Estimated by a model fitted to DFT

1. wurtzite GaN, complex of B substituting for Ga and a Ta atom occupying a Ga site: ML-HSE06 energy gain upon B_Ga(0) + Ta_Ga(0) → B_Ga–Ta_Ga(0) 0.34 eV
2. monoclinic HfO2, Ta on Hf's site next to W on Hf's site: ML-predicted HSE06 fixed-charge binding energy (q = 0) 0.11 eV
3. monoclinic ZrO2, first-neighbour pair formed by the P_Zr substitutional defect and substitutional Ti on the Zr site: ML-predicted HSE06 defect-pair binding energy for P_Zr(+2) + Ti_Zr(+2) → P_Zr–Ti_Zr(+4) 0.12 eV
4. α-Al2O3, Cu atom at an interstitial site beside a Se atom occupying an O site: ML-HSE06 pair binding energy at total charge +3 -0.14 eV
5. HfZrO4 [Pc], S on O's site next to a vacancy of Zr, an ordered alloy: surrogate HSE06 (remark: shallow levels aren't counted) ε(-2/-4) referenced to the valence band edge 3.28 eV
6. α-quartz SiO2 [P3221], Te substituting for O with S substituting for O as its nearest neighbour: ML-HSE06 reaction energy gain for S_O(0) + Te_O(0) → S_O–Te_O(0) 0.39 eV
7. cubic diamond (C), first-neighbour pair formed by the Fe_i defect and a single F interstitial: ML-estimated HSE06 (remark: shallow levels aren't counted) 0/-1 charge-state transition energy above the VBM 4.8 eV
8. 4H-SiC, complex formed by the vanadium interstitial and Ti incorporated on the Si sublattice: ML-predicted HSE (remark: shallow levels aren't counted) trap level Et − Ev (0/-) 2.68 eV
9. rhombohedral LaAlO3, Be on La's site next to a vacancy of O: ML-estimated HSE06 complex binding energy for total charge -2 0.38 eV
10. germanium, N_Ge-Te_Ge complex: estimated HSE06 reaction energy gain for N_Ge(-1) + Te_Ge(+2) → N_Ge–Te_Ge(+1) 1.77 eV